Crystal	Space group	Theory	Remark	Result
crystalline Hf₃Lu/a-Al₂O₃	-	ML-r²SCAN	a learned potential made the glass	unrelaxed work of separation 4.29 J/m^2
Y₂Se₂S	No. 63	ML-r²SCAN	-	electron effective mass 0.54 m0